These calculated values have been blurred a little, so none is exact.

For the pair binding energy for neutral defects (positive means attraction) of the (Sn_Zn–Ga_Zn) defect complex in B4 ZnO, approximate HSE06 yields about 0.1 eV.
Question: For the (Liᵢ–Si_Hf) defect complex in m-HfO₂, what is the pair binding energy for neutral defects (positive means attraction) in approximate HSE06? Answer: 1.56 eV.
In the case of the (Vac_Se–P_Se) defect complex in 2H-WSe₂, the pair binding energy for neutral defects (positive means attraction) from approximate HSE06 is about -0.16 eV.
For the (Fᵢ–Ge_Si) defect complex in diamond cubic Si, the approximate HSE06 pair binding energy for neutral defects (positive means attraction) is about 0.01 eV.
The pair binding energy for neutral defects (positive means attraction) that approximate HSE06 assigns to Te on As's site next to a vacancy of Ga in zinc-blende GaAs (F-43m) (remark: v_Ga can rearrange into a lower defect) is 1.73 eV.
The approximate HSE06 value of the pair binding energy for neutral defects (positive means attraction) for the (Hᵢ–C_N) defect complex in beta-Si₃N₄ (P6₃/m) is about 4.03 eV.
Next is the (Hᵢ–Vac_Zr) defect complex in zircon-type ZrSiO₄ (remark: the host may rearrange around v_Zr–H_i(0); the host may rearrange around v_Zr(0)), where approximate HSE06 puts the pair binding energy for neutral defects (positive means attraction) at 6.50 eV.
For the (Hᵢ–Na_Cu) defect complex in cubic Cu₂O (Pn3̄m), the pair binding energy for neutral defects (positive means attraction) at the approximate HSE06 level of theory is 0.35 eV.
For the (Vac_B–Si_B) defect complex in c-BN, approximate HSE06 gives the pair binding energy for neutral defects (positive means attraction) as about 4.88 eV.
For the pair binding energy for neutral defects (positive means attraction) of the (B_Si–As_Si) defect complex in diamond cubic Si (Fd3̄m), approximate HSE06 yields 1.1 eV.
For the pair binding energy for neutral defects (positive means attraction) for the (Sn_Ga–N_As) defect complex in cubic GaAs, the approximate HSE06 value is about 0.58 eV.
If you need the pair binding energy for neutral defects (positive means attraction) for the (Vac_N–Be_B) defect complex in h-BN, approximate HSE06 gives about 5.5 eV.
Within approximate HSE06, the pair binding energy for neutral defects (positive means attraction) for the (Vac_In–Al_Zn) defect complex in monoclinic InGaZnO₄ (P2/m, ordered mixed crystal) (remark: Al_Zn–v_In(0) can rearrange into a lower defect; Al_Zn–v_In can rearrange into a lower defect; the host may rearrange around v_In(0)) comes to 1.32 eV.
With exchange and correlation described by approximate HSE06, the pair binding energy for neutral defects (positive means attraction) for the (Mg_Si–Ga_Si) defect complex in 4H-SiC (P6₃mc) is 0.74 eV.
The value we adopt for the approximate HSE06 pair binding energy for neutral defects (positive means attraction) of the (Ti_Al–Ga_Al) defect complex in 2H-AlN is -0.3 eV.
Density functional theory with approximate HSE06 puts the pair binding energy for neutral defects (positive means attraction) for Ge on Y's site next to Hf on Y's site in cubic Y2O3 (Ia-3) at about 3.1 eV.
The approximate HSE06 pair binding energy for neutral defects (positive means attraction) for the (Y_Hf–F_O) defect complex in monoclinic ordered Hf₀.₅Zr₀.₅O₂ (Pc, ordered mixed crystal) is 5.1 eV.
